Ba<sub>2</sub>CaB<sub>2</sub>O<sub>6</sub> (C2/m), Si incorporated on the B sublattice
functional: ML-HSE
remark: further charges may be stable
transition level above valence band (+1/0): 3.65 eV